Learned estimates of DFT results for known or invented materials:

ML-r2SCAN+rVV10 with HSE06 band edges run on C9H5N3 (space group #14), S replacing N (SN) (remark: further charges may be stable) finished: (0/-) CTL above the VBM = 2.98 eV
ML-HSE06 run on Mg7Sc14Ge10Te31 (space group #5), Mg on the Te site (MgTe) (remark: further charges may be stable) finished: (0/-) CTL above the VBM = 0.63 eV
ML-HSE06 run on CdSiSb2 (space group #122), Li replacing Cd (LiCd) (remark: further charges may be stable) finished: (0/-) CTL above the VBM = 0.01 eV
ML-r2SCAN with HSE06 band edges run on PrAlO3 (space group Pnma), Si on Al's site (remark: further charges may be stable; 4f levels left out) finished: (0/-) CTL above the VBM = 5.89 eV